Estimates, from a fitted model

For each compound: ML-estimated band gap E_g [eV]; ML-estimated bulk modulus [GPa]; ML-estimated Debye temperature [K]; ML-estimated thermal conductivity λ [W/(m K)]
KNi0.16Cu1.84H3S2O10 = 3.04 46 394 2.04
PC2S1.92Br0.08N3 = 3.70 9 199 3.20
Li1.9K0.1O = 6.69 74 824 7.5
Zn3Sb0.4As1.6 = 0.65 63 252 1.95
Li4Be3P3BrO12 (P-43n) = 7.56 79 588 3.76
AgYSe2 = 1.86 54 215 1.00
Dy2HfS5 = 1.46 90 301 1.52
Ga0.75Al0.25Se = 2.23 32 213 9.2
Ca2Cd0.5Mg0.5TeO6 = 4.20 130 490 1.95
YSeO = 1.69 90 310 3.42
Rb2Ti2PbO8 = 2.86 62 304 1.35
Al0.544C0.096In0.13Ga0.23N = 3.96 170 643 6.2
Co0.02Ni0.98Gd2Te4 = 0.46 48 194 0.94
RbZn2YCl2O3 = 5.27 36 258 1.95
LaSc0.85V0.15O3 = 3.05 170 503 3.17
AgInMo2O8 = 2.76 100 299 1.69
Ca3SrReS6 = 1.40 57 292 1.52
MgIn2Pd3S7 = 1.34 78 257 2.75
Sr2DyNbO6 = 3.85 140 444 2.34
Sn0.606Sr0.404In0.01Ga0.01Te = 0.72 34 182 0.65
SrMgSO = 4.21 73 383 3.87
Li2S3O = 2.81 25 350 2.19
Cu3As0.25Sb0.75S4 = 1.00 73 307 2.69
Ca3Al2SiAs6O23 = 5.22 80 461 2.55